Surrogate-model predictions

- NiAl (111) on top of Sr$_2$ZnN$_2$ (110): ML-estimated r2SCAN+rVV10 (remark: this method failed a lab check: work of separation) work of separation W$_{sep}$ 2.15 J m-2